Machine-learning estimates, not calculations

ML-predicted HSE06 run on rock-salt MgO, nearest-neighbor pair of interstitial Mn and interstitial Li finished: binding energy (positive if they attract) (Li_i(+1) + Mn_i(+2) → Li_i–Mn_i(+3)) = -0.69 eV
ML-estimated HSE06 run on sphalerite ZnTe, complex of a Co interstitial and an extra, interstitial O atom finished: binding energy (positive if they attract) (Co_i(+1) + O_i(0) → Co_i–O_i(+1)) = 0.27 eV
ML-predicted HSE06 run on HfZrO4 [Pc], Ta occupying one Hf site paired with a single Ti atom replacing Hf at nearest-neighbour distance, an ordered alloy finished: fixed-charge binding energy (q = -1) = 0.14 eV
ML-HSE06 run on zircon, ZrSiO4, Be replacing a Si atom paired with a Fe_Si substitution finished: pair binding energy (Be_Si(0) + Fe_Si(+1) → Be_Si–Fe_Si(+1)) = 0.73 eV
ML-estimated HSE06 run on tetragonal SrTiO3, Cl on O's site next to Fe on Ti's site finished: binding energy evaluated at the conduction band's bottom = 0.33 eV
surrogate HSE06 run on α-Al2O3, C on the O sublattice and the Li_i defect on neighbouring sites finished: association energy for C_O(0) + Li_i(+1) → C_O–Li_i(+1) = 0.41 eV
surrogate r2SCAN run on zinc-blende ZnS, Ti on the Zn site paired with a Zn vacancy [0] finished: rate-limiting migration barrier = 1.5 eV
ML-predicted HSE06 run on beta-Si3N4, Ba_Si-V_Si complex finished: complex binding energy, Ba_Si(-2) + v_Si(-2) → Ba_Si–v_Si(-4) = 0.64 eV
ML-estimated HSE06 run on crystalline InGaZnO4, with Ga and Zn ordered in rows, Sc_Ga-Ti_Zn pair finished: Fermi-level-dependent binding energy at mid-gap = 0.1 eV
ML-predicted HSE06 run on m-ZrO2, Ge_Zr-In_Zr complex (remark: shallow levels aren't counted) finished: position of the +1/0 level above the VBM = 0.53 eV
ML-HSE06 run on silicon, interstitial C atom as a nearest neighbour of an extra Cu atom between lattice sites finished: complex binding energy, C_i(-1) + Cu_i(0) → C_i–Cu_i(-1) = 1.61 eV
ML-HSE06 run on 4H-SiC, B substituting for C directly beside an extra F atom between lattice sites finished: binding energy for E_F pinned at mid-gap = 0.64 eV
ML-HSE06 run on wurtzite GaN, C_N-Y_Ga complex (remark: shallow levels aren't counted) finished: ε(+5/+3) − E_V = 0.03 eV
ML-HSE06 run on bixbyite In2O3, Al at a site normally held by In directly beside substitutional Mo on the In site (remark: shallow levels aren't counted) finished: E(+2/+1) − E_VBM = 2.43 eV
estimated HSE06 run on quartz (SiO2) [P3221], nearest-neighbor pair of interstitial C and Li substituting for Si (remark: shallow levels aren't counted) finished: -1/-2 level relative to the VBM = 5.42 eV
ML-HSE06 run on β-Ga2O3 [C2/m], N on O's site next to Na on Ga's site (remark: shallow levels aren't counted) finished: (+2/+1) level measured from the valence band maximum = 1.65 eV